Estimates for ideal, clean interfaces

{"compound": "Fe(110) on BeO(10−10) (wurtzite structure)", "method": "ML-predicted r2SCAN+rVV10", "remark": "this method failed a lab check: a work of adhesion's change between two substrates", "reversible work per unit area to separate the interface into two free surfaces [J m-2]": 1.46}
{"compound": "Cmcm Ta3N5(001) on Cmc21 Y3GaO6(110)", "method": "ML-predicted r2SCAN+rVV10", "work per unit area to separate the interface into two free surfaces [J m-2]": 1.67}